Compound & Symmetry & Functional & Remark & Result \\
\hline
monoclinic S₂₁H₁₅FO₂ & P2₁ & ML-r2SCAN+rVV10 & - & effective mass of holes 9.2 m0 \\
amorphous SiO₂/HfO₂ stack with an oxide layer whose cations are 75% molybdenum and 25% barium & - & ML-DFT-r2SCAN & a learned potential made the glass; this method failed a lab check; the HfO2 is largely crystalline & Vth shift -0.675 V \\